compound  method  remark  metal gate effective work function [eV]
crystalline Mn on top of amorphous ZrO₂, with 4.5 interfacial O atoms per nm²  ML-r²SCAN  a learned potential made the glass; this method failed a lab check  4.33
MgSi on top of amorphous ZrO₂  ML-r²SCAN  a learned potential made the glass; this method failed a lab check  3.58
Cu₃Ta on top of amorphous ZrO₂  ML-r²SCAN  a learned potential made the glass; this method failed a lab check  4.01
SbNi on amorphous SiO2  ML-r²SCAN  a learned potential made the glass; this method failed a lab check  4.55